1. non-crystalline 42.9ZrO₂-21.4Nb₂O₅-27.3HfO₂-8.4Al₂O₃ (mol%): ML-r2SCAN+rVV10 (remark: a learned potential made the glass) density 5.7 g/cm³
2. non-crystalline 29.1B₂O₃-57SnO₂-10.6GeO₂-3.3In₂O₃ (mol%): ML-r2SCAN+rVV10 (remark: a learned potential made the glass) density 4.7 g/cm³
3. amorphous P31Te54Se15: ML-r2SCAN+rVV10 (remark: a learned potential made the glass) density 4.8 g/cm³
4. non-crystalline 52.7Al₂O₃-47.3ZrO₂ (mol%): ML-r2SCAN+rVV10 (remark: a learned potential made the glass) density 4.0 g/cm³
5. non-crystalline Si₀.₈₇Lu₀.₁₃O₁.₄₃₁N₀.₃₃₆: ML-r2SCAN+rVV10 (remark: a learned potential made the glass) density 3.3 g/cm³
6. non-crystalline 44ZrO₂-19Ta₂O₅-36.9HfO₂ (mol%): ML-r2SCAN+rVV10 (remark: a learned potential made the glass) density 7.5 g/cm³
7. non-crystalline Ag₂₇Se₇₃: ML-r2SCAN+rVV10 (remark: a learned potential made the glass) density 5.8 g/cm³
8. amorphous Si-Al-B-O-N (cation ratio Si:Al:B = 78:17:5, N/(N+O) = 0.47): ML-r2SCAN+rVV10 (remark: a learned potential made the glass) density 2.7 g/cm³